Estimates, from a fitted model

For each compound: ML-estimated band gap [electron volts]; ML-estimated polycrystalline bulk modulus [gigapascals]; ML-estimated volume per atom [Å³]; ML-estimated formation enthalpy [eV/atom]
AsOI = 2.54 18.0 25.3 -0.77
NaEuSiS4 = 1.88 35.8 23.1 -1.49
Eu(AlS2)3 = 2.43 48.6 21.7 -1.61
Cmc2_1 Rb0.6Cs1.4KAsO4 = 4.89 32.3 20.4 -1.98
Na2LuCuF7 = 4.23 56 13.03 -3.18
Cu2ZnSn0.59Ge0.41S4 = 1.70 76 19.46 -0.58
P2_1/m Sc0.08Gd0.92Ta3O9 = 4.35 169 12.29 -3.27
Li2Mn0.9Cd0.1O3 = 2.08 110 8.55 -2.12
K3AgSn3P8 = 1.40 29.5 25.9 -0.35
Cu0.3Zn0.7SiF6 = 4.89 36.9 11.83 -3.03
LiSr4Sb3O12 = 4.22 132 12.81 -2.51
KTa3O8 = 4.08 108 13.85 -3.00
SrGa2GeSe6 = 2.31 38.7 25.8 -0.97
Gd4PtO8 = 2.59 159 13.43 -3.10
K3Ta2As0.92Sb0.08Se11 = 1.56 19.1 27.9 -0.78
Li2CaSi5O12 = 7.58 85 11.82 -3.12
ZnLa2O4 = 4.18 116 15.03 -3.18
CuGaO1.83S0.17 = 2.24 138 12.08 -1.55
Ag2MoS4 = 1.81 19.6 23.7 -0.35
HfSnTe4 = 0.40 28.1 30.8 -0.60
Si0.32TePb0.68 = 0.63 30.2 31.8 -0.29
Rb2Dy2Pb3O10 = 2.15 107 15.37 -2.00
YIn3N4O12 = 3.85 61 13.12 -1.14
Cs1.97Rb0.03NaScI6 = 3.00 13.2 43.0 -1.63